Learned estimates of DFT results for known or invented materials:

ZnNaF₃ (No. 63), for T = 300 K
functional: ML-r²SCAN+U
lattice thermal conductivity at a crystallite size of 100 nm: 2.6 W/m·K

SrHPO3 (R-3), at 300 K
functional: ML-r2SCAN meta-GGA
lattice thermal conductivity at a crystallite size of 100 nm: 1.3 W/m·K

MnSr₆O₈ (No. 225), for T = 300 K
functional: ML-r²SCAN+U
lattice thermal conductivity at a crystallite size of 100 nm: 3.0 W/m·K

ZnSnO₃ (No. 161), for T = 300 K
functional: ML-r2SCAN meta-GGA
lattice thermal conductivity at a crystallite size of 100 nm: 5 W/m·K

BeZn₃S₄ (No. 121), for T = 300 K
functional: ML-r2SCAN meta-GGA
lattice thermal conductivity at a crystallite size of 100 nm: 7 W/m·K

MnNiP₂O₇ (No. 5), for T = 300 K
functional: ML-r²SCAN+U
lattice thermal conductivity at a crystallite size of 100 nm: 1.8 W/m·K

SiRhTe (No. 14), for T = 300 K
functional: ML-r2SCAN meta-GGA
lattice thermal conductivity at a crystallite size of 100 nm: 9 W/m·K

MnMgNa₂Cl₆ (No. 164), for T = 300 K
functional: ML-r²SCAN+U+rVV10
lattice thermal conductivity at a crystallite size of 100 nm: 1.2 W/m·K

ordered Sc₀.₅In₀.₅N (No. 26), for T = 300 K
functional: ML-r2SCAN meta-GGA
lattice thermal conductivity at a crystallite size of 100 nm: 18 W/m·K

ZrCrCsS₄ (No. 156), for T = 300 K
functional: ML-r2SCAN meta-GGA
lattice thermal conductivity at a crystallite size of 100 nm: 2.6 W/m·K

Nd3ONSe2 (C2/m), at 300 K
functional: ML-r2SCAN meta-GGA
lattice thermal conductivity at a crystallite size of 100 nm: 2.4 W/m·K

Ca2GeP2 (P21/c), at 300 K
functional: ML-r²SCAN+rVV10
lattice thermal conductivity at a crystallite size of 100 nm: 2.8 W/m·K

In₂SiS₅ (No. 194), for T = 300 K
functional: ML-r²SCAN+rVV10
lattice thermal conductivity at a crystallite size of 100 nm: 1.9 W/m·K

Y₂Hf₃N₆ (No. 167), for T = 300 K
functional: ML-r2SCAN meta-GGA
lattice thermal conductivity at a crystallite size of 100 nm: 4.1 W/m·K

PbSnMgO₅ (No. 15), for T = 300 K
functional: ML-r2SCAN meta-GGA
lattice thermal conductivity at a crystallite size of 100 nm: 4.1 W/m·K

MgZrAs₂O₈ (No. 33), for T = 300 K
functional: ML-r2SCAN meta-GGA
lattice thermal conductivity at a crystallite size of 100 nm: 2.4 W/m·K

Bi₂Ra₄O (No. 107), for T = 300 K
functional: ML-r2SCAN meta-GGA
lattice thermal conductivity at a crystallite size of 100 nm: 0.7 W/m·K

ZnBeTeO₃F₂ (No. 166), for T = 300 K
functional: ML-r2SCAN meta-GGA
lattice thermal conductivity at a crystallite size of 100 nm: 2.4 W/m·K

ZrSr₃Se₅ (No. 12), for T = 300 K
functional: ML-r²SCAN+rVV10
lattice thermal conductivity at a crystallite size of 100 nm: 1.3 W/m·K

ScAgBaS₃ (No. 63), for T = 300 K
functional: ML-r²SCAN+rVV10
lattice thermal conductivity at a crystallite size of 100 nm: 1.4 W/m·K

In₃Nb₄ScO₁₆ (No. 6), for T = 300 K
functional: ML-r2SCAN meta-GGA
lattice thermal conductivity at a crystallite size of 100 nm: 3.5 W/m·K

BiAg₂YSr₂Se₆ (No. 88), for T = 300 K
functional: ML-r²SCAN+rVV10
lattice thermal conductivity at a crystallite size of 100 nm: 0.6 W/m·K

BaSrTe2 (P4/mmm), at 300 K
functional: ML-r2SCAN meta-GGA
lattice thermal conductivity at a crystallite size of 100 nm: 4.3 W/m·K

ZnNa₄SAs₂ (No. 12), for T = 300 K
functional: ML-r2SCAN meta-GGA
lattice thermal conductivity at a crystallite size of 100 nm: 1.1 W/m·K

Cd₂CuSr₂P₃ (No. 194), for T = 300 K
functional: ML-r2SCAN meta-GGA
lattice thermal conductivity at a crystallite size of 100 nm: 2.4 W/m·K

Sn₃SeO₆ (No. 148), for T = 300 K
functional: ML-r²SCAN+U
lattice thermal conductivity at a crystallite size of 100 nm: 2.1 W/m·K

Ni₁₆ZnSr₃O₂₀ (No. 12), for T = 300 K
functional: ML-r2SCAN meta-GGA
lattice thermal conductivity at a crystallite size of 100 nm: 4.3 W/m·K

Cr₃CaO₅ (No. 63), for T = 300 K
functional: ML-r²SCAN+U
lattice thermal conductivity at a crystallite size of 100 nm: 8 W/m·K

HoYO₃ (No. 185), for T = 300 K
functional: ML-r2SCAN meta-GGA
lattice thermal conductivity at a crystallite size of 100 nm: 6 W/m·K

Na₄Ga₃Sn₃O₁₂AlH₄ (No. 218), for T = 300 K
functional: ML-r2SCAN meta-GGA
lattice thermal conductivity at a crystallite size of 100 nm: 1.9 W/m·K

CaZn2O3 (Cmmm), at 300 K
functional: ML-r2SCAN meta-GGA
lattice thermal conductivity at a crystallite size of 100 nm: 4.1 W/m·K

KAg3Se2 (Fd-3m), at 300 K
functional: ML-r²SCAN+rVV10
lattice thermal conductivity at a crystallite size of 100 nm: 0.41 W/m·K